In place of calculations or measurements, all entries below give a machine-learned model's estimate of what the named method would yield. Some random noise has been added.

Turning to SrGe (relaxed from COD 2311053) on Si(110) with P substituting for Si at the interface (remark: an idealized interface), the ML-estimated r2SCAN bulk-to-interface segregation energy amounts to -1.56 eV.
ML-estimated HSE06 neutral-state binding energy for SiO2 (P3221) with N at a site normally held by O sitting right next to Zr at an interstitial site: 6.4 eV.
In this work, the pair binding energy (neutral charge states, negative if unbound) for P substituting for O next to a single Sc interstitial in wurtzite ZnO at the ML-estimated HSE06 level is 2.9 eV.
When an extra Au atom between lattice sites at the plane of contact between IrO2 and Si(111) (remark: an idealized interface) is treated with ML-estimated r2SCAN, the interfacial segregation energy is about -3.08 eV.
The interfacial dopant segregation energy obtained with ML-estimated r2SCAN for the amorphous Sc0.8Y0.2O1.5/Si(001) heterointerface hosting a substitutional Ga atom (remark: an idealized interface; a learned potential made the glass) is 0.1 eV.
Using ML-estimated r2SCAN, we find that the dopant segregation energy for the Nb interstitial at the junction of Rh and Si(111) (remark: an idealized interface) is -2.6 eV.
Note on Mo(110) deposited over 2.9e14 atoms/cm² of Si on rhombohedral perovskite-type LaAlO3(10-10) (remark: this method failed a lab check: a work of adhesion's change between two substrates): relaxed interfacial work of separation with ML-estimated r2SCAN+rVV10 is about 1.22 J/m².
The value we adopt for the ML-estimated HSE06 defect-pair binding energy of monolayer MoS2 with Pt at a site normally held by Mo sitting right next to Br occupying one S site (remark: all defects neutral) is 2.21 eV.
We consider Ta at an interstitial site at the VIr/Si(001) interface (remark: an idealized interface), for which the ML-estimated r2SCAN dopant segregation energy is -2.5 eV.
The separation energy per unit area (after relaxation, impurity kept on the side that minimizes the energy) obtained with ML-estimated r2SCAN for an overlayer of Ca(001) on rhenium diboride-type ReB2(11-20) with 6.2 atoms of Si per square nanometre at the buried interface (remark: not checked against measurements) is 2.3 J/m2.
System: an interstitial Hf atom at the interface that Si(110) forms with Y (remark: an idealized interface); functional: ML-estimated r2SCAN; segregation energy (dopant energy at the best interface site minus that inside the semiconductor): -3.6 eV.
